Learned estimates of DFT results for possibly hypothetical materials (not calculations)

Calculations on AgPt deposited on a-HfSiO₄ with ML-r2SCAN meta-GGA (remark: a learned potential made the glass) yield an unrelaxed Wad of 0.54 J m-2.

With ML-r2SCAN meta-GGA, we obtain for crystalline Nb₃VC₄ deposited on a-Al₂O₃, interfacial oxygen 2 nm⁻² (remark: a learned potential made the glass) an unrelaxed Wad of 2.20 J m-2.

Calculations on InNb on amorphous SiO2 with ML-r2SCAN meta-GGA (remark: a learned potential made the glass) yield an unrelaxed Wad of 0.11 J m-2.

Calculations on largely disordered Zr₃Zn deposited on a-Al₂O₃, interfacial oxygen 2 nm⁻² with ML-r2SCAN meta-GGA (remark: a learned potential made the glass) yield an unrelaxed Wad of 3.37 J m-2.

With ML-r2SCAN meta-GGA, we obtain for crystalline TiTaN₂ deposited on a-HfSiO₄ (remark: a learned potential made the glass) an unrelaxed Wad of 0.64 J m-2.

With ML-r2SCAN meta-GGA, we obtain for largely disordered Pt3Tc on amorphous SiO2 (remark: a learned potential made the glass) an unrelaxed Wad of 0.80 J m-2.

With ML-r2SCAN meta-GGA, we obtain for crystalline MoZr deposited on a-ZrO₂ (remark: a learned potential made the glass) an unrelaxed Wad of 3.94 J m-2.

With ML-r2SCAN meta-GGA, we obtain for crystalline TaWN₂ deposited on a-Al₂O₃ (remark: a learned potential made the glass) an unrelaxed Wad of 1.18 J m-2.

With ML-r2SCAN meta-GGA, we obtain for crystalline Ti₃Mg deposited on a-Al₂O₃, interfacial oxygen 4.5 nm⁻² (remark: a learned potential made the glass) an unrelaxed Wad of 2.83 J m-2.

Calculations on crystalline TaV on amorphous HfO2 with 7 O/nm² between them with ML-r2SCAN meta-GGA (remark: a learned potential made the glass) yield an unrelaxed Wad of 2.89 J m-2.

With ML-r2SCAN meta-GGA, we obtain for Cd₃Cr deposited on a-SiO₂ (remark: a learned potential made the glass) an unrelaxed Wad of 0.14 J m-2.

With ML-r2SCAN meta-GGA, we obtain for Co₃Mo deposited on a-Al₂O₃ (remark: a learned potential made the glass) an unrelaxed Wad of 1.79 J m-2.

Calculations on crystalline AlCr deposited on a-HfO₂ with ML-r2SCAN meta-GGA (remark: a learned potential made the glass) yield an unrelaxed Wad of 2.45 J m-2.

With ML-r2SCAN meta-GGA, we obtain for crystalline HfYN₂ deposited on a-SiO₂ (remark: a learned potential made the glass) an unrelaxed Wad of 1.53 J m-2.

Calculations on Bi₃Tc deposited on a-ZrO₂ with ML-r2SCAN meta-GGA (remark: a learned potential made the glass) yield an unrelaxed Wad of 0.16 J m-2.

Calculations on crystalline HfC deposited on a-HfSiO₄ with ML-r2SCAN meta-GGA (remark: a learned potential made the glass) yield an unrelaxed Wad of 1.23 J m-2.